Estimated by a model fitted to DFT

* TiO2(110) (P42/mnm) on a cubic NaBr(110) substrate: estimated r²SCAN+rVV10 work of separation (WoS) 0.3 J/m2
* hexagonal Zn(0001) on a monoclinic Co2Al9(101) substrate: estimated r²SCAN+rVV10 work of separation (WoS) 2.23 J/m2
* Ga(010) on ReB2(11−20) (rhenium diboride structure): estimated r²SCAN+rVV10 (remark: this method has passed no lab check, and failed one on pairs that react) interfacial cleavage energy 3.13 J/m2
* cubic CoGa(111) on a rhombohedral RbHoSe2(0001) substrate: estimated r²SCAN+rVV10 (remark: this method failed a lab check: work of separation) work of separation (WoS) 0.49 J/m2
* Sc(0001)/TaN(11−20) (ε-TaN structure): estimated r²SCAN+rVV10 (remark: this method has passed no lab check, and failed one on pairs that react) interfacial cleavage energy 3.94 J/m2
* orthorhombic RuSb2(110) on an orthorhombic Si2N2O(010) substrate: estimated r²SCAN+rVV10 work of separation (WoS) 1.13 J/m2
* face-centered cubic Pb(111) on a cubic TaC(100) substrate: estimated r²SCAN+rVV10 work of separation (WoS) 1.12 J/m2
* cubic RuAl(111) on an orthorhombic Y3TaO7(110) substrate: estimated r²SCAN+rVV10 (remark: this method failed a lab check: work of separation) work of separation (WoS) 1.84 J/m2
* cubic Ir(110) on a cubic Cu3TaS4(110) substrate: estimated r²SCAN+rVV10 (remark: this method failed a lab check: work of separation) work of separation (WoS) 2.31 J/m2
* body-centered cubic Na(110) on an orthorhombic SrN6(113) substrate: estimated r²SCAN+rVV10 (remark: this method failed a lab check: work of separation) work of separation (WoS) 0.38 J/m2
* CdI2-type PdTe2(0001) on a cubic BaSnO3(100) substrate: estimated r²SCAN+rVV10 (remark: this method failed a lab check: work of separation) work of separation (WoS) 0.54 J/m2
* Aea2 Si2CN4(100) on Pm-3m Ca3SnO(110): estimated r²SCAN+rVV10 work of separation (WoS) 1.52 J/m2